* Rb2Li2HfSe4 (space group C2/m), (310)-oriented surface: ML-r2SCAN+rVV10 ionization potential 4.55 eV
* CsLi2B2S4 (space group C2/c), (22-1) surface: ML-DFT (r2SCAN) ionization potential 4.87 eV
* InGaTeO6 (space group P312), (2-1-12)-oriented surface: ML-DFT (r2SCAN) ionization potential 7.36 eV
* Tl2CaSe2 (space group R-3m), (10-17)-oriented surface: ML-DFT (r2SCAN) ionization potential 4.19 eV
* BiTaIrO6 (space group P-1), (001)-oriented surface: ML-DFT (r2SCAN) ionization potential 4.03 eV
* RbAuThTe3 (space group Cmcm), (131)-oriented surface: ML-r2SCAN+rVV10 ionization potential 4.62 eV
* CuV2O6 (space group C2/c), (100)-oriented surface: ML-DFT (r2SCAN) ionization potential 7.95 eV
* Zr2Ga3Sn4P3O24 (space group P-4), (112) surface: ML-DFT (r2SCAN) ionization potential 7.32 eV
* Li6BeO4 (space group P42/nmc), (201)-oriented surface: ML-DFT (r2SCAN) ionization potential 4.26 eV
* Rb2MgZn2Sn3O8 (space group C2/c), (11-1)-oriented surface: ML-r2SCAN+rVV10 ionization potential 4.20 eV
* ordered Sr0.5Ca0.5O (space group Cmcm), (110)-oriented surface: ML-DFT (r2SCAN) ionization potential 3.67 eV
* Mn2HSBr (space group I4mm), (100)-oriented surface: ML-r2SCAN+rVV10 ionization potential 5.54 eV